Surrogate-model predictions

{"formula": "alpha-Ge", "case": "nearest-neighbour configuration of one Li atom in an interstitial position and one Mn atom in an interstitial position", "xc": "ML-HSE06", "binding energy of the pair in charge state +1 [eV]": 0.3}
{"formula": "4H-SiC", "sg": "P63mc", "case": "fluorine on the carbon site beside substitutional gold on the silicon sublattice", "xc": "surrogate HSE06", "remark": "shallow levels aren't counted", "thermodynamic charge transition level (0/-1) from the valence band [eV]": 2.14}
{"formula": "polar orthorhombic HfO2", "case": "substitutional La on the Hf site with the Li interstitial as its nearest neighbour", "xc": "ML-predicted HSE06", "remark": "shallow levels aren't counted", "transition level above valence band (+1/0) [eV]": 0.61}
{"formula": "α-Al2O3", "case": "Be_i interstitial next to a Cu_i interstitial", "xc": "ML-estimated HSE06", "complex binding energy for total charge -1 [eV]": 1.05}
{"formula": "2H-WS2", "sg": "P63/mmc", "case": "substitutional Re on the W site immediately neighbouring Ga substituting for W", "xc": "estimated HSE06", "remark": "shallow levels aren't counted", "0/-1 thermodynamic level (from VBM) [eV]": 0.07}
{"formula": "GeO2", "sg": "P3121", "case": "manganese migration by the interstitial mechanism, α-quartz, charge +3", "xc": "ML-predicted r2SCAN", "migration barrier [eV]": 0.38}
{"formula": "c-In2O3", "case": "Sr on In's site next to Ti on In's site", "xc": "surrogate HSE06", "remark": "shallow levels aren't counted", "location of ε(+2/+1) above the valence band edge [eV]": 0.13}
{"formula": "diamond cubic Si", "sg": "Fd-3m", "case": "N replacing a Si atom paired with Pd at a Si site", "xc": "ML-predicted HSE06", "E_B (neutral) [eV]": 1.55}
{"formula": "β-Ga2O3", "case": "indium replacing a gallium atom paired with substitutional sodium on the gallium sublattice", "xc": "estimated HSE06", "binding energy of the pair in charge state -1 [eV]": 0.03}
{"formula": "monoclinic ZrO2", "case": "one Cr atom in an interstitial position paired with Cl occupying one O site at nearest-neighbour distance", "xc": "surrogate HSE06", "remark": "shallow levels aren't counted", "energy of the -1/-2 transition above the valence band top [eV]": 5.15}
{"formula": "cassiterite (SnO2)", "case": "Mg on the Sn sublattice directly beside Al occupying one Sn site", "xc": "ML-estimated HSE06", "binding energy of the complex formed via Al_Sn(-1) + Mg_Sn(-2) → Al_Sn–Mg_Sn(-3) [eV]": -0.74}
{"formula": "wurtzite ZnO", "case": "C occupying one O site as a nearest neighbour of an extra O atom between lattice sites", "xc": "ML-HSE06", "remark": "shallow levels aren't counted", "ε(0/-1) referenced to the valence band edge [eV]": 2.29}
{"formula": "sinoite (Si2N2O)", "case": "S on N's site next to Ti on Si's site", "xc": "ML-predicted HSE06", "fixed-charge binding energy (q = -3) [eV]": -0.25}
{"formula": "anatase TiO2", "sg": "I41/amd", "case": "W_Ti substitution paired with an extra, interstitial oxygen atom", "xc": "estimated HSE06", "remark": "shallow levels aren't counted", "+3/+2 ionization level above the VBM [eV]": 0.98}
{"formula": "2H-MoS2", "sg": "P63/mmc", "case": "substitutional Ag on the Mo site and the Zn_Mo substitutional defect side by side", "xc": "ML-estimated HSE06", "remark": "shallow levels aren't counted", "ε(-2/-3) − E_V [eV]": 1.1}
{"formula": "In0.5Ga0.5As, with In and Ga in alternate (001) planes (the real alloy is mostly random)", "case": "Al in place of one Ga atom next to B in place of one In atom", "xc": "surrogate HSE06", "binding energy (positive if they attract) (Al_Ga(0) + B_In(0) → Al_Ga–B_In(0)) [eV]": 0.01}
{"formula": "Hf0.5Zr0.5O2 in hafnia's polar orthorhombic form, with Hf and Zr in alternate (001) planes", "case": "Al on Hf's site next to As on O's site", "xc": "ML-HSE06", "binding energy for Al_Hf(-1) + As_O(+3) → Al_Hf–As_O(+2) [eV]": 2.44}
{"formula": "orthorhombic YF3", "case": "Au interstitial with charge +3", "xc": "ML-r2SCAN", "migration enthalpy [eV]": 2.01}
{"formula": "zinc-blende SiGe", "case": "P on Ge's site next to interstitial K, an ordered alloy", "xc": "ML-estimated HSE06", "stabilization energy of the pair in P_Ge(+1) + K_i(+1) → P_Ge–K_i(+2) [eV]": -0.35}
{"formula": "InGaZnO4", "sg": "P2/m", "case": "nearest-neighbour configuration of Be at a site normally held by In and an interstitial Na atom, an ordered alloy", "xc": "estimated HSE06", "remark": "shallow levels aren't counted", "+1/0 ionization level above the VBM [eV]": 0.45}
{"formula": "cubic GaAs", "case": "Ca at a site normally held by Ga as a nearest neighbour of Y at a site normally held by Ga", "xc": "ML-predicted HSE06", "binding energy for all-neutral constituents [eV]": -0.07}
{"formula": "InP", "sg": "F-43m", "case": "N atom at an interstitial site in the +2 charge state, zinc-blende", "xc": "surrogate r2SCAN", "migration barrier [eV]": 1.53}
{"formula": "alpha-GaN", "case": "Mn on Ga's site next to Nb on Ga's site", "xc": "ML-estimated HSE06", "remark": "shallow levels aren't counted", "transition level above valence band (+1/0) [eV]": 2.45}
{"formula": "wurtzite BeO", "sg": "P63mc", "case": "C_O-Fe_i complex", "xc": "ML-HSE06", "remark": "shallow levels aren't counted", "transition level above valence band (+1/0) [eV]": 4.02}